Estimates, from a fitted model

Table. ML-estimated refractive index.
tetragonal NaNiCoCl6 (#136): 1.82
Sr13Dy8Zn4Pt4O37: 2.08
Mg2CF2O3: 1.51
Li2.6Na0.4PO4: 1.54
Hf3P6C2Se18F8: 2.34
Ba3MgSi2O8: 1.80
ZnMoN2: 3.74